Sn$_{5}$Zr$_{5}$O$_{14}$ [P1] was studied in ML-r²SCAN+U, where its electron band mass equals 1.04 m0.

the CaMoO$_{4}$(112) (scheelite type)/Sn(100) interface was studied in ML-r²SCAN+rVV10 with HSE06 band edges, where its n-type SBH equals 0.67 eV.

Within ML-r²SCAN with HSE06 band edges, oxygen on the bismuth site (O$_{\mathrm{Bi}}$) in yttrium palladium bismuthide (YPdBi) [F-43m] (remark: further charges may be stable) is found to have a (+/0) CTL above the VBM of 0.01 eV.

Within ML-r2SCAN, U$_{2}$SrGe$_{2}$ [I4/mmm] is found to have a mean linear CTE at room temperature of 11.6 ppm/°C.

Ga$_{3}$Co$_{2}$Sb [R3m] was studied in ML-r2SCAN, where its estimated energy gap equals 0.00 eV.

the HfZnSb$_{2}$O$_{8}$(100) surface [Immm] was studied in ML-r2SCAN, where its ionization potential equals 7.67 eV.

amorphous Sb7Ga4Se73Si16 was studied in an ML model of a learned potential, where its ρ$_{mass}$ equals 3.89 g cm⁻³.

the Ag$_{5}$Zr$_{4}$Ce(001) surface [I4/m] was studied in ML-r2SCAN, where its electron work function equals 3.40 eV.

Within ML-HSE06 + SOC, the GaSb/Cd$_{x}$Mg$_{1-x}$S (x = 0.4375) interface, strained to AlP$_{0.3125}$Sb$_{0.6875}$ (001) (remark: this method failed a lab check) is found to have a VBO (first layer relative to the second layer) of 2.45 eV.

Within ML-r2SCAN, the (10-11) surface of VZn15Co9Ru2 [P312] is found to have an electron work function of 4.33 eV.

Within ML-r²SCAN with HSE06 band edges, a ZrOs$_{2}$/β-Ga$_{2}$O$_{3}$(001) Schottky junction (remark: this method failed a lab check) is found to have an n-type SBH of 0.05 eV.

the SnGaFe$_{4}$MnCr(11-20) surface [R3m] was studied in ML-r2SCAN, where its surface energy σ equals 1.53 J/m².